## Sc₂GeTe₄ (#81)
ML-HSE results
predicted energy gap: 0.80 eV

## LiScTe₂ (#164)
ML-GW (G0W0@r2SCAN) results
predicted energy gap: 1.58 eV

## ScIrF₆ (#148)
ML-HSE results
predicted energy gap: 4.27 eV

## AlV₃O₈ (#166)
ML-HSE results
predicted energy gap: 2.45 eV

## Ca₃TeO₆ (#146)
ML-HSE results
predicted energy gap: 5.22 eV

## CdMoSeO₆ (#113)
ML-DD-r2SCANH with spin-orbit coupling results
predicted energy gap: 5.47 eV

## Ge₆PS₄ (#63)
ML-HSE results
predicted energy gap: 0.00 eV

## Ge₃TeSe₂ (#62)
ML-HSE results
predicted energy gap: 0.88 eV

## Ba3Ag3Sb2As (P-62m)
ML-HSE results
predicted energy gap: 0.22 eV

## Ra₃ScTi₂O₈ (#182)
ML-HSE results
predicted energy gap: 0.29 eV

## K₈LiNb₄Ag₃Se₁₆ (#43)
ML-HSE results
predicted energy gap: 2.49 eV

## Ba₈Sc₁₅NbO₃₂ (#166)
ML-PBE0 results
predicted energy gap: 2.17 eV